Task: estimate the ML-r²SCAN result for CaGaRh4 (F-43m).
Answer: average volume per atom 16.2 Å³ per atom